- Ca2Al2O5 (space group Pbam): ML-HSE predicted E_gap 5.07 eV